# Properties predicted by machine learning for known or invented materials

Formula, Functional, Remark, Static dielectric constant
amorphous Al₀.₇Zr₀.₁₇Sr₀.₁₃OxNy (N/(N+O) = 0.06), ML-r²SCAN, a learned potential made the glass, 11.3